| Formula | Space group | System | Functional | Remark | Result |
|---|---|---|---|---|---|
| iridium(110)/1L indium monoselenide contact | - | - | ML-r2SCAN+rVV10 with HSE06 band edges | this method failed a lab check | n-type SBH 0.70 eV |
| SrLa2Zn2Cu6Ir | P-43m | - | ML-DFT-PBEsol | - | bulk resistivity at room temperature 51 μΩ cm |
| SrBa2O6 | P-31m | interstitial F | an ML model of the study of a defect (r2SCAN, against HSE06's band edges, with one trapped carrier's self-interaction removed) | further charges may be stable | energy of formation of the defect with the Fermi energy at the gap centre, in the growth limit that favours it -0.04 eV |
| CuAu(101) on MgO(001) (rock salt structure) | - | - | ML-r2SCAN+rVV10 with HSE06 band edges | - | n-type SBH 4.05 eV |